Estimates, from a fitted model

Table. ML-estimated bandgap [eV].
NaCl0.94Br0.06 is 8.08
Si0.1Ge0.9Ru is 0.22
Mo0.8W0.2S0.62Se1.38 is 1.66
Sr2SiSe4 is 2.94
Ag5YSr2S6 is 1.99
Br6Rb2S is 2.06
Ba2YInO0.25S4.75 is 3.01
Zn0.32Cd0.68O [Fm-3m] is 2.74
HgSr2Sb2 is 0.52
AlIO is 4.80
Co0.1Ni0.9Br2 is 2.72
Ce8As2S15 [I41cd] is 2.14
Bi9Na3Cs4S17 is 1.15
AlNd3O6 is 5.47
K2Li0.98Na0.02PdF6 is 2.47
ordered BaAs0.5P0.5Cu is 0.96
B0.12Ga0.88N is 3.57
HfCuLiS3 is 1.74
Br2ClCsGe is 2.62
Zn0.56Mn0.44Ga2Se4 is 2.43
CaAgSb0.5As0.5 is 0.47
Y4Se4O3 is 1.70
LaNa2RbO3 is 4.26
Lu0.35Pr0.65VO4 is 3.38